AuCu on a Ge (001) substrate | ML-r2SCAN with HSE06 band edges (remark: this method failed a lab check) | n-type Schottky barrier height: 0.6 eV
NiP on an AlGaN2 (000-1) substrate | ML-r2SCAN with HSE06 band edges (remark: this method failed a lab check) | n-type Schottky barrier height: 1.3 eV
Ta2AlC on a GaN (10-10) substrate | ML-r2SCAN with HSE06 band edges (remark: this method failed a lab check) | n-type Schottky barrier height: 0.7 eV
YZn on a Si (110) substrate, with interfacial Ca | ML-r2SCAN with HSE06 band edges (remark: this method failed a lab check) | n-type Schottky barrier height: 0.4 eV